{"formula": "NiPd3Si4", "sg": "P-62m", "xc": "ML-DFT (r2SCAN)", "plasma energy [eV]": 5.26}
{"formula": "ClO", "sg": "P3121", "xc": "ML-r2SCAN+rVV10", "mean linear CTE at 300 K [×10⁻⁶ K⁻¹]": 34.3}
{"formula": "Ca2LaYZn2Ta2O12", "sg": "P1", "xc": "ML-evGW0", "estimated energy gap [eV]": 6.31}
{"formula": "YPd4Al2", "sg": "I4/mmm", "case": "(001) surface plane", "xc": "ML-DFT (r2SCAN)", "surface energy σ [J/m²]": 1.51}